Machine-learning estimates, not calculations

estimated r²SCAN+rVV10 gives Pm-3m YMg(100) on Fd-3m La2Sn2O7(100) (remark: this method failed a lab check: work of separation) an ideal work of separation (W_sep) of 3.65 J/m².
estimated r²SCAN+rVV10 gives a Co(0001) coating on Si3N4(10−10) (α-silicon nitride structure) (remark: this method failed its lab check) a separation work of 2.48 J/m².
estimated r²SCAN+rVV10 gives cubic Ta(100) grown on tetragonal CuPN2(101) (remark: this method failed a lab check: work of separation) an ideal work of separation (W_sep) of 3.95 J/m².
estimated r²SCAN+rVV10 predicts that a Re(0001) coating on SnO2-ended BaSnO3(001) (cubic perovskite type) (remark: this method failed a lab check: a work of adhesion's change between two substrates) has a separation work of 2.29 J/m².
estimated r²SCAN+rVV10 predicts that cubic ThGe(100) grown on cubic Ti3InN(111) has an ideal work of separation (W_sep) of 2.52 J/m².
estimated r²SCAN+rVV10 predicts that cubic Bi4Ge3O12(100) grown on cubic MgIn2S4(100) has an ideal work of separation (W_sep) of 0.85 J/m².
estimated r²SCAN+rVV10 gives Fd-3m LiGa(110) on P4/nmm BaZrN2(001) (remark: this method failed a lab check: work of separation) an ideal work of separation (W_sep) of 0.93 J/m².
estimated r²SCAN+rVV10 predicts that R-3 MgPdF6(01-12) on C2/c SnNb2O6(100) has an ideal work of separation (W_sep) of 1.63 J/m².